Sr2YMo3S2O16 (Fmm2) was studied in ML-r2SCAN+U, where its average phonon wavenumber equals 417 cm^-1. LaGd2InO6 (P21/c) was studied in ML-r2SCAN meta-GGA, where its average phonon wavenumber equals 277 cm^-1. Be2GeSiAs4 (I-4) was studied in ML-r2SCAN meta-GGA, where its average phonon wavenumber equals 284 cm^-1. Ti7GeO16 (Cm, No. 8) was studied in ML-r2SCAN meta-GGA, where its average phonon wavenumber equals 402 cm^-1. ZrBaS3 (Pmmn, No. 59) was studied in ML-r2SCAN meta-GGA, where its average phonon wavenumber equals 172 cm^-1. TmZn2Al2 (I4/mmm) was studied in ML-r2SCAN meta-GGA, where its average phonon wavenumber equals 183 cm^-1. Within ML-r2SCAN meta-GGA, SbMnS2Br (P2_1/c, No. 14) is found to have an average phonon wavenumber of 158 cm^-1. Within ML-r2SCAN meta-GGA, Zr5O4P (R-3m) is found to have an average phonon wavenumber of 280 cm^-1. Within ML-r2SCAN+rVV10, YLa3Rb4S8 (R-3m, No. 166) is found to have an average phonon wavenumber of 150 cm^-1. V4CrSe8 (P6_3/mmc, No. 194) was studied in ML-r2SCAN meta-GGA, where its average phonon wavenumber equals 191 cm^-1. Within ML-r2SCAN meta-GGA, Ag3Eu5Li2O10 (C2, No. 5) is found to have an average phonon wavenumber of 257 cm^-1. Within ML-r2SCAN+U, K2MnF6 (P-3m1) is found to have an average phonon wavenumber of 270 cm^-1. Within ML-r2SCAN meta-GGA, Cs2PbO3 (Pnn2) is found to have an average phonon wavenumber of 198 cm^-1. Ag2HgPtSe2S2 (C2) was studied in ML-r2SCAN+rVV10, where its average phonon wavenumber equals 148 cm^-1. P2Mn2O7 (Fd-3m, No. 227) was studied in ML-r2SCAN+U, where its average phonon wavenumber equals 471 cm^-1. Within ML-r2SCAN meta-GGA, CdZn2Mg9Se12 (Cc, No. 9) is found to have an average phonon wavenumber of 177 cm^-1. Within ML-r2SCAN+rVV10, Ga2HgSe2S2 (R-3m, No. 166) is found to have an average phonon wavenumber of 174 cm^-1. Within ML-r2SCAN meta-GGA, Ir3Mo (I4/mmm, No. 139) is found to have an average phonon wavenumber of 155 cm^-1. Within ML-r2SCAN meta-GGA, Zr2HfBa4SiO12 (Fm-3m, No. 225) is found to have an average phonon wavenumber of 314 cm^-1. Within ML-r2SCAN meta-GGA, MnMgBi2O6 (P1, No. 1) is found to have an average phonon wavenumber of 328 cm^-1. ZrSr2O4 (P4_2/ncm, No. 138) was studied in ML-r2SCAN meta-GGA, where its average phonon wavenumber equals 278 cm^-1. AlB2-type Al2Th was studied in ML-r2SCAN meta-GGA, where its average phonon wavenumber equals 199 cm^-1. Yb2O5C (Cmcm, No. 63) was studied in ML-r2SCAN meta-GGA, where its average phonon wavenumber equals 459 cm^-1. InAg47S24 (Amm2, No. 38) was studied in ML-r2SCAN meta-GGA, where its average phonon wavenumber equals 127 cm^-1.